Estimates from a network trained on simulations

With ML-HSE06 with spin-orbit coupling where it matters, averaged at 300 K, over all directions, we obtain for CaZnS2 (Pna21, #33) (carriers: holes) a mean hole mass in HSE06 of 1.90 mₑ.
With ML-r²SCAN+U, we obtain for NaNiMgCrSi4O12 (C2, #5) a hole mass of 12.6 m_e.
With ML-DFT (r2SCAN), we obtain for BaTaH7 (P21, #4) a hole mass of 1.13 m_e.
Calculations on Ca2La3Ti3O13 (P-1, #2) with ML-DFT (r2SCAN) yield a hole mass of 3.9 m_e.